Crystal	Symmetry	Theory	Remark	Result
amorphous (SiO$_{2}$)$_{0.404}$(ZrO$_{2}$)$_{0.35}$(Al$_{2}$O$_{3}$)$_{0.093}$(HfO$_{2}$)$_{0.153}$	-	ML-r2SCAN+rVV10	a learned potential made the glass	Young's modulus 102 GPa
InGaSb (In content 31.25%)–AlGaSb (Al content 68.75%) heterointerface, pseudomorphic on InAs(110)	-	ML-HSE06 + SOC	this method failed a lab check	hole barrier from the first layer into the second 0.42 eV
Al$_{2}$BiSb	R3m	ML-r2SCAN+rVV10	without LO-TO splitting	top optical phonon 332 cm-1
AgPt2F11	I4/mcm	ML-r2SCAN+U	-	estimated band gap 0.00 eV